## CrIn3Mg2S8 (space group R-3m)
ML-DFT-r2SCAN results
log moment slope with log volume: 0.25

## GaIr2RhB (space group P4/mmm)
ML-DFT-r2SCAN results
universal anisotropy index: 0.85

## YMg2Co (space group C2/c)
ML-DFT-r2SCAN results
isochoric specific heat at 298 K: 0.482 J/(g K)

## PdSn2NiSc2Li2 (space group F-43m)
ML-DFT-r2SCAN results
estimated band gap with spin-orbit coupling: 0.19 eV